## Ge/Al₀.₁₈₇₅Ga₀.₈₁₂₅As₀.₁₂₅P₀.₈₇₅ interface, coherently strained to (001)-oriented GaAs
ML-HSE06 + spin-orbit coupling results
remark: this method failed a lab check
conduction band discontinuity ΔE_c (positive if higher in Al₀.₁₈₇₅Ga₀.₈₁₂₅As₀.₁₂₅P₀.₈₇₅): -0.01 eV

## Zn0.1875Cd0.8125Se/Al0.5625Ga0.4375As0.375Sb0.625 on InAs0.6875P0.3125(001)
ML-HSE06 + spin-orbit coupling results
remark: this method failed a lab check
conduction band discontinuity ΔE_c (positive if higher in Al₀.₅₆₂₅Ga₀.₄₃₇₅As₀.₃₇₅Sb₀.₆₂₅): 0.98 eV

## Al₀.₃₇₅Ga₀.₆₂₅As₀.₈₇₅Sb₀.₁₂₅/GaP interface, coherently strained to (110)-oriented Ge
ML-HSE06 + spin-orbit coupling results
remark: this method failed a lab check
conduction band discontinuity ΔE_c (positive if higher in GaP): -0.13 eV

## In₀.₁₂₅Al₀.₈₇₅P/In₀.₁₈₇₅Al₀.₃₁₂₅Ga₀.₅P interface, coherently strained to (001)-oriented GaAs
ML-HSE06 + spin-orbit coupling results
remark: this method failed a lab check
conduction band discontinuity ΔE_c (positive if higher in In₀.₁₈₇₅Al₀.₃₁₂₅Ga₀.₅P): 0.27 eV